{"formula": "KGdS2", "sg": "R-3m, no. 166", "xc": "ML-r2SCAN+rVV10 shifted to the HSE06 gap", "Δn(589 nm)": 0.150}
{"formula": "NbAsPCl13", "sg": "Cmc21", "xc": "ML-r2SCAN+rVV10 shifted to the HSE06 gap", "Δn(589 nm)": 0.055}
{"formula": "ZnSb4(NH3)6S7", "sg": "P-1, no. 2", "xc": "ML-r2SCAN+rVV10 shifted to the HSE06 gap", "Δn(589 nm)": 0.34}
{"formula": "SrTiTeO6", "sg": "P1", "xc": "ML-r2SCAN shifted to the HSE06 gap", "Δn(589 nm)": 0.123}